All results below come from a machine-learned surrogate that estimates what the named method would give; none is a calculation or measurement. Some random noise has been added.

As for an extra Pd atom between lattice sites at an interface site in the W/Si(001) stack (remark: an idealized interface), the dopant segregation energy (positive if the dopant prefers the semiconductor interior to every interface site) with ML-r2SCAN comes out at -1.02 eV.
For the Ni interstitial added to a complex of one vacancy and three Mg on adjoining lattice sites in Si (remark: all defects neutral), the interstitial-to-cluster binding energy expected from ML-HSE06 is 1.78 eV.
This section concerns Co(0001)/pseudobrookite-type Ta3N5(011) with 0.43 ML of O between film and substrate (remark: not checked against measurements), whose work of separation in ML-r2SCAN is about 0.8 J/m2.
Using ML-HSE06, we find that the binding energy (neutral pair relative to its separate neutral parts, positive if bound) for a pair of adjacent defects in SiGe, ordered as zinc blende (the real alloy is random) comprising the Zr interstitial and C substituting for Ge is 0.2 eV.
ML-HSE06 puts the pair binding energy (energy of the isolated neutral defects minus that of the neutral pair) for an interstitial Ru atom directly beside Li at a site normally held by Ge in SiGe, ordered as zinc blende (the real alloy is random) at 2.4 eV.
[ML-HSE06] The pairwise binding energy for the first-neighbour pair formed by Ni substituting for Si and S on a host lattice site in Si (remark: all defects neutral) is 2.21 eV.
Using ML-HSE06, we find that the pair binding energy (energy of the isolated neutral defects minus that of the neutral pair) for a substitutional N atom paired with C substituting for Ge at nearest-neighbour distance in germanium is about 0.1 eV.
Estimated pairwise binding energy for the Ba-on-Si substitution as a nearest neighbour of a monovacancy in Si (Fd-3m) (remark: all defects neutral) (ML-HSE06): 3.0 eV.
The interfacial segregation energy (energy at the preferred interface site, taking the semiconductor interior as zero) that ML-r2SCAN assigns to Ga on the Si sublattice at the boundary between Si(111) and a film of Zn (hcp) (remark: an idealized interface) is -0.8 eV.
Note on fluorite-type NiSi2(110) coated with NiAl(110), with 7.8e14 atoms/cm² of C at the boundary (remark: not checked against measurements): relaxed work of separation with ML-r2SCAN is 1.87 J/m2.
In ML-HSE06, the binding energy (neutral pair relative to its separate neutral parts, positive if bound) associated with substitutional Bi on the Si site and a vacancy on the O sublattice on neighbouring sites in α-quartz SiO2 is 4.49 eV.
ML-r2SCAN | the Ti5Sn3/Si(111) heterointerface hosting one Ga atom in place of a host Si atom (remark: an idealized interface) | segregation energy (minimum dopant energy over interface sites minus its energy within the semiconductor) | -0.9 eV
As for Cr(110) bonded to antifluorite-type Na2O(111) with 1.3e15 S atoms per square centimetre in between (remark: this method failed a lab check: a work of adhesion's change between two substrates), the film-substrate work of separation (including relaxation, with the impurity remaining on the surface where it is more stable) with ML-r2SCAN+rVV10 comes out at 0.6 J/m2.
What does ML-HSE06 give for the binding energy (neutral pair relative to its separate neutral parts, positive if bound) of the nearest-neighbour pair of Cd at a site normally held by Ge and H at a site normally held by Ge in SiGe (F-43m)? about 1.5 eV.
Method: ML-r2SCAN; property: relaxed work of adhesion; structure: a film of Sb(0001) on ζ-Fe2N-type W2C(111) with 10.2 atoms/nm² of H at the interface (remark: not checked against measurements); value: about 0.5 J/m².
The table lists the ML-HSE06 binding energy (cost of moving the two defects far apart, all species neutral) for zinc-blende InP containing an interstitial Ta atom and a single Se atom replacing P as nearest neighbours as -0.30 eV.
Modelling substitutional O on the S site paired with the Bi-on-S substitution at nearest-neighbour distance in bulk 2H-MoS2 with ML-HSE06, one finds that the neutral complex binding energy is about -0.1 eV.
Q: What is the ML-r2SCAN interface segregation energy for one Au atom in an interstitial position at the buried interface of HfN-covered Si(110) (remark: an idealized interface)? A: -2.1 eV.
